{"compound": "P63/mcm Nb5N6(0001) on R-3m NaTlO2(10-14)", "method": "ML-r2SCAN+rVV10 with HSE06 band edges", "remark": "this method failed a lab check", "n-type Schottky barrier height [eV]": -0.68}
{"compound": "Pd(111)/Ge2As2Te5(0001) Schottky contact", "method": "ML-r2SCAN+rVV10 with HSE06 band edges", "remark": "this method failed a lab check", "n-type Schottky barrier height [eV]": 0.21}
{"compound": "IrO2(100)/CuScS2(11-20) Schottky contact", "method": "ML-r2SCAN+rVV10 with HSE06 band edges", "remark": "this method failed a lab check", "n-type Schottky barrier height [eV]": 1.24}
{"compound": "Ti2AlC(0001)/ScPtSb(100) Schottky contact", "method": "ML-r2SCAN+rVV10 with HSE06 band edges", "remark": "this method failed a lab check", "n-type Schottky barrier height [eV]": 0.86}
{"compound": "P63/mmc Tm(10-10) on Pnma GeS(100)", "method": "ML-r2SCAN+rVV10 with HSE06 band edges", "remark": "this method failed a lab check; 4f levels left out", "n-type Schottky barrier height [eV]": 0.54}
{"compound": "I4/m Nb4N5(001) on Cmc21 Si2N2O(110), fit 3", "method": "ML-r2SCAN+rVV10 with HSE06 band edges", "remark": "this method failed a lab check", "n-type Schottky barrier height [eV]": 3.77}
{"compound": "Zr2Ni(101)/KInTe2(211) Schottky contact", "method": "ML-r2SCAN+rVV10 with HSE06 band edges", "remark": "this method failed a lab check", "n-type Schottky barrier height [eV]": 0.17}
{"compound": "SrSn(001)/MgNb2O6(100) Schottky contact", "method": "ML-r2SCAN+rVV10 with HSE06 band edges", "remark": "this method failed a lab check", "n-type Schottky barrier height [eV]": 0.82}
{"compound": "SrHg(110)/rhombohedral MoS2(0001) Schottky contact", "method": "ML-r2SCAN+rVV10 with HSE06 band edges", "remark": "this method failed a lab check", "n-type Schottky barrier height [eV]": 0.35}
{"compound": "YB6(110)/Ca4As2O(001) Schottky contact", "method": "ML-r2SCAN+rVV10 with HSE06 band edges", "remark": "this method failed a lab check", "n-type Schottky barrier height [eV]": 0.82}
{"compound": "HfB2(10-11)/CdCl2(0001) Schottky contact", "method": "ML-r2SCAN+rVV10 with HSE06 band edges", "remark": "this method failed a lab check", "n-type Schottky barrier height [eV]": 0.35}
{"compound": "YZn(110)/BaSnF6(11-20) Schottky contact", "method": "ML-r2SCAN+rVV10 with HSE06 band edges", "remark": "this method failed a lab check", "n-type Schottky barrier height [eV]": 0.44}
{"compound": "Ta2C(0001)/SrHfO3(010) Schottky contact", "method": "ML-r2SCAN+rVV10 with HSE06 band edges", "remark": "this method failed a lab check", "n-type Schottky barrier height [eV]": 1.75}
{"compound": "TiSi(001)/Cu2CdSnS4(001) Schottky contact", "method": "ML-r2SCAN+rVV10 with HSE06 band edges", "remark": "this method failed a lab check", "n-type Schottky barrier height [eV]": 0.24}
{"compound": "Ir(100)/Cu2HgSiS4(010) Schottky contact, lattice match 2", "method": "ML-r2SCAN+rVV10 with HSE06 band edges", "remark": "this method failed a lab check", "n-type Schottky barrier height [eV]": 0.67}
{"compound": "MgAu(110)/Si(100) Schottky contact", "method": "ML-r2SCAN+rVV10 with HSE06 band edges", "remark": "this method failed a lab check", "n-type Schottky barrier height [eV]": 0.59}
{"compound": "bcc W(110)/NaCl(110) Schottky contact, lattice match 3", "method": "ML-r2SCAN+rVV10 with HSE06 band edges", "remark": "this method failed a lab check", "n-type Schottky barrier height [eV]": 1.86}
{"compound": "Pd4Se(100)/AlN(11-20) Schottky contact", "method": "ML-r2SCAN+rVV10 with HSE06 band edges", "remark": "this method failed a lab check", "n-type Schottky barrier height [eV]": 3.37}
{"compound": "Cmcm SrSn(001) on P4/nmm BaZrN2(001), fit 2", "method": "ML-r2SCAN+rVV10 with HSE06 band edges", "remark": "this method failed a lab check", "n-type Schottky barrier height [eV]": 0.71}
{"compound": "Ho(0001)/MgAs4(100) Schottky contact", "method": "ML-r2SCAN+rVV10 with HSE06 band edges", "remark": "this method failed a lab check; 4f levels left out", "n-type Schottky barrier height [eV]": 0.69}
{"compound": "Au(100)/LiF(100) Schottky contact", "method": "ML-r2SCAN+rVV10 with HSE06 band edges", "remark": "this method failed a lab check", "n-type Schottky barrier height [eV]": 5.58}
{"compound": "Fm-3m Ag(111) on R-3 CrI3(0001)", "method": "ML-r2SCAN+rVV10 with HSE06 band edges", "remark": "this method failed a lab check", "n-type Schottky barrier height [eV]": 0.51}
{"compound": "Fe(110)/InGaO3(11-20) Schottky contact", "method": "ML-r2SCAN+rVV10 with HSE06 band edges", "remark": "this method failed a lab check", "n-type Schottky barrier height [eV]": -0.03}
{"compound": "P42/mnm IrO2(100) on F-43m BeS(110)", "method": "ML-r2SCAN+rVV10 with HSE06 band edges", "remark": "this method failed a lab check", "n-type Schottky barrier height [eV]": 2.64}